1. Sr2Rh3PtGa4 [P-4m2]: ML-DFT-r2SCAN estimated bandgap 0.00 eV
2. Pt2OS [P-4m2]: ML-DFT-r2SCAN estimated bandgap 0.21 eV